Surrogate-model predictions

According to estimated r2SCAN+rVV10, the KBr(110) (rock salt type)/Mo(110) interface (remark: this method failed a lab check: a work of adhesion's change between two substrates) has an ideal work of separation (W_sep) of 0.6 J/m².
At the estimated r2SCAN+rVV10 level, the Ag(111)/CdP2(100) interface (remark: this method failed a lab check: work of separation) shows a separation work of 1.1 J/m².
At the estimated r2SCAN+rVV10 level, the TbHg(100)/KF(100) interface (remark: this method failed a lab check: work of separation) shows a separation work of 0.8 J/m².
At the estimated r2SCAN+rVV10 level, the Te(10-10)/PrOI(001) interface shows a separation work of 0.2 J/m².
At the estimated r2SCAN+rVV10 level, the Hf2Te(001)/Y2BiO2(001) interface shows a separation work of 1.5 J/m².
According to estimated r2SCAN+rVV10, the PrH2(111)/cubic C(110) interface (remark: this method failed a lab check: work of separation) has a separation work of 3.3 J/m².
According to estimated r2SCAN+rVV10, the Pd3Te2(110)/NaMgAs(101) interface (remark: this method failed a lab check: work of separation) has a separation work of 1 J/m².
According to estimated r2SCAN+rVV10, F-43m ZnS(110) on R-3c GaF3(0001) has a separation work of 0.6 J/m².
According to estimated r2SCAN+rVV10, the TiO2(101) (P42/mnm)/OsAl2(110) interface has a separation work of 1.7 J/m².
According to estimated r2SCAN+rVV10, the TmMg(100)/Ag(111) interface has a separation work of 2.4 J/m².
According to estimated r2SCAN+rVV10, the LaNi2(100)/Pb(100) interface has a separation work of 1.8 J/m².
At the estimated r2SCAN+rVV10 level, the YCu5(11-21)/SmRh(111) interface shows a separation work of 3.2 J/m².
At the estimated r2SCAN+rVV10 level, the LaMg3(111)/Si(100) interface (remark: this method failed a lab check: work of separation) shows a separation work of 2.8 J/m².
According to estimated r2SCAN+rVV10, I4/mcm Hf2Si(001) on P4/nmm NdOCl(001) (remark: this method failed a lab check: work of separation) has a separation work of 0.9 J/m².
According to estimated r2SCAN+rVV10, CuPd(110) on V-ended SrVO3(001) (cubic perovskite structure) (remark: this method has passed no lab check, and failed one on pairs that react) has an ideal work of separation (W_sep) of 1.5 J/m².
At the estimated r2SCAN+rVV10 level, the Zr-terminated SrZrO3(010) (orthorhombic perovskite type)/Na(110) interface (remark: this method failed a lab check: a work of adhesion's change between two substrates) shows an ideal work of separation (W_sep) of 0.7 J/m².
According to estimated r2SCAN+rVV10, the TbMg(111)/TaC(100) interface has a separation work of 2.1 J/m².
According to estimated r2SCAN+rVV10, the Sb(0001)/Cu3Au(110) interface has a separation work of 1.3 J/m².
At the estimated r2SCAN+rVV10 level, the TiAl3(001)/WB(112) interface shows a separation work of 4.2 J/m².
According to estimated r2SCAN+rVV10, P42/mnm MoO2(101) on R-3c Al6Ge5(10-11) (remark: this method failed a lab check: work of separation) has a separation work of 2.1 J/m².
At the estimated r2SCAN+rVV10 level, Fd-3m ZrW2(111) on Fm-3m Ir(100) shows a separation work of 6.9 J/m².
At the estimated r2SCAN+rVV10 level, the ThOS(001)/RuS2(100) interface shows a separation work of 1.7 J/m².
According to estimated r2SCAN+rVV10, the PdCu3(100)/HfSi2(010) interface has a separation work of 4.4 J/m².
At the estimated r2SCAN+rVV10 level, the LiI(100)/SrS(100) interface shows a separation work of 0.7 J/m².